Neither calculated nor measured, every value below is a machine-learned model's estimate of what the named method would find. Some random noise has been added.

Applied to the 1NN complex of a vacancy on the Mg sublattice with the Se-on-O substitution in rock-salt MgO, ML-estimated HSE06 gives the neutral binding energy (referenced to the two isolated neutral defects, positive if pairing is favoured) as 1.1 eV.
For a defect pair in In0.5Ga0.5As, with In and Ga in alternate (001) planes (the real alloy is mostly random) with a single In vacancy next to Zn on the Ga sublattice (remark: all defects neutral), we find the ML-estimated HSE06 pair binding energy to be 0.2 eV.
With the ML-estimated HSE06 functional, the defect-pair binding energy (all species neutral, positive for attraction) for hexagonal La2O3 containing interstitial S and one In atom in place of a host La atom as nearest neighbours works out to 1.59 eV.
Modelling the nearest-neighbour configuration of Cl at a site normally held by As and an extra Ti atom between lattice sites in zinc-blende AlAs with ML-estimated HSE06, one finds that the binding energy (cost of moving the two defects far apart, all species neutral) is about 0.6 eV.
Entry for C on the As sublattice paired with Mn occupying one B site at nearest-neighbour distance in zinc-blende BAs: ML-estimated HSE06 pairing energy (isolated neutral defects minus neutral pair, positive if bound) = 1.6 eV.
